# A fitted model's guesses for possibly hypothetical materials (not calculations)

(111) Cr2VW surface (Fm-3m)
functional: ML-DFT (r2SCAN)
electron work function: 3.87 eV

Co(10-10) contact to monolayer PtS2
functional: ML-r2SCAN+rVV10 with HSE06 band edges
remark: this method failed a lab check
n-type SBH: 1.31 eV

a-Lu0.57Zr0.43O1.71
functional: ML-DFT (r2SCAN)
remark: a learned potential made the glass
low-frequency dielectric constant: 18.8

amorphous calcium silicon oxynitride (Ca0.6Si0.4O1.053N0.231)
functional: ML-r2SCAN with HSE06's shift
remark: a learned potential made the glass; this method failed a lab check
estimated Tauc gap: 4.86 eV

Y4Au2S9 (Pnma), (102) surface
functional: ML-r2SCAN+rVV10
surface formation energy: 0.83 J/m^2

CuHfSi (Pnma), pair of Cu_Si and Si_Cu antisite defects, charge: 0
functional: ML-DFT (r2SCAN)
site-exchange energy for two neighboring atoms: 1.51 eV

BaMgO3Sr (P2)
functional: ML-hybrid DFT (HSE06)
estimated E_gap: 4.61 eV

Cl5CoGa (Immm)
functional: ML-r2SCAN+U
m_h*: 4.8 m₀